{"formula": "B1 Na1 O15 Sc2 Zr5", "sg": "Cc", "xc": "ML-r²SCAN", "effective mass of electrons [m0]": 5}
{"formula": "K₂O(110) grown on Si(100), fit 4", "xc": "ML-r2SCAN+rVV10", "remark": "this method failed a lab check", "work of separation W_sep [J m⁻²]": 1.8}
{"formula": "TaRu(101) grown on SiSe₂(110)", "xc": "ML-r2SCAN+rVV10", "remark": "this method failed a lab check", "work of separation W_sep [J m⁻²]": 1.4}
{"formula": "a-Al₀.₆₈Y₀.₂Ca₀.₁₂O₀.₉₆N₀.₃₂", "xc": "ML-r2SCAN+rVV10", "remark": "a learned potential made the glass", "density ρ [g/cc]": 3.5}